La3Sm5O12 (space group R3) by ML-r²SCAN => phonon contribution to the Helmholtz free energy (T = 1000 K) -287 meV per atom
Ga2O3 (space group Pbcn), S on Ga's site, in the growth that favours it most by ML-r2SCAN with HSE06 band edges (remark: further charges may be stable) => formation energy (charge +1, Fermi level at VBM) 1.2 eV